1. orthorhombic Sc12Pd5In in Immm: ML-r2SCAN estimated bandgap 0.00 eV